tetragonal Pd9SnGe2 in P4/mmm / ML-DFT (r2SCAN) / estimated band gap 0.00 eV
orthorhombic Ti2TaPd3 in Cmmm / ML-DFT (r2SCAN) / estimated band gap 0.00 eV
triclinic Sr2Y2Se5 in P-1 / ML-DFT (r2SCAN) / estimated band gap 2.19 eV
hexagonal Ga3Co3Ge2B in P-62m / ML-DFT (r2SCAN) / estimated band gap 0.00 eV
trigonal Ca6N3HI2 in P-3m1 / ML-DFT (r2SCAN) / estimated band gap 2.64 eV
monoclinic MnGa2AlS6 in C2/c / ML-DFT (r2SCAN) / estimated band gap 0.17 eV
monoclinic CaNd2BeO5 in P2_1/c / ML-DFT (r2SCAN) (remark: 4f levels left out) / estimated band gap 4.29 eV
Mo2CoRu9 in P4/mmm / ML-DFT (r2SCAN) / estimated band gap 0.00 eV